Surrogate-model predictions

At the ML-predicted r²SCAN+rVV10 level, the MnPt(110)/GaGeTe(0001) interface (remark: this method failed a lab check: work of separation) shows a work of separation W_sep of 0.9 J/m2.
According to ML-predicted r²SCAN+rVV10, the CsPbF3(100)/Si(111) interface has a work of separation W_sep of 1.2 J/m2.
At the ML-predicted r²SCAN+rVV10 level, W(110)/Sr-terminated SrMoO3(001) (remark: this method has passed no lab check, and failed one on pairs that react) shows a work of separation W_sep of 1.4 J/m2.
At the ML-predicted r²SCAN+rVV10 level, R-3m Y2C(10-14) on Pm-3n Nb3Te(100) shows a work of separation W_sep of 2.7 J/m2.
According to ML-predicted r²SCAN+rVV10, the Mo2B(101)/CaGeN2(001) interface (remark: this method failed a lab check: work of separation) has a work of separation W_sep of 3 J/m2.
According to ML-predicted r²SCAN+rVV10, P6/mmm YCu5(0001) on P42/mnm SnO2(101) (remark: this method failed a lab check: work of separation) has a work of separation W_sep of 2.8 J/m2.
At the ML-predicted r²SCAN+rVV10 level, the Bi(01-12)/Si(111) interface (remark: this method failed a lab check: work of separation) shows a work of separation W_sep of 1.8 J/m2.
At the ML-predicted r²SCAN+rVV10 level, P63/mmc Pm(0001) on P63/mmc Os(0001) shows a work of separation W_sep of 4 J/m2.
At the ML-predicted r²SCAN+rVV10 level, the Pt(111)/Li(110) interface shows a work of separation W_sep of 3.5 J/m2.
At the ML-predicted r²SCAN+rVV10 level, the TaVO5(100)/MgAl2Se4(0001) interface shows a work of separation W_sep of 0.1 J/m2.
At the ML-predicted r²SCAN+rVV10 level, Fm-3m PbSe(110) on R-3m CaCN2(01-12) shows a work of separation W_sep of 0.4 J/m2.
According to ML-predicted r²SCAN+rVV10, the TiRe(110)/RuTe2(110) interface (remark: this method failed a lab check: work of separation) has a work of separation W_sep of 3.4 J/m2.
According to ML-predicted r²SCAN+rVV10, the SiTe2(10-10)/RbYS2(10-14) interface (remark: this method failed a lab check: work of separation) has a work of separation W_sep of 0.3 J/m2.
At the ML-predicted r²SCAN+rVV10 level, I4/mcm Pt3Ge(211) on Fm-3m Rh(111) shows a work of separation W_sep of 3.8 J/m2.
At the ML-predicted r²SCAN+rVV10 level, Os(0001)/O-terminated PdCoO2(0001) (remark: this method has passed no lab check, and failed one on pairs that react) shows a work of separation W_sep of 3.4 J/m2.
At the ML-predicted r²SCAN+rVV10 level, the NbPd3(101)/Mo5Ge3(101) interface shows a work of separation W_sep of 4.5 J/m2.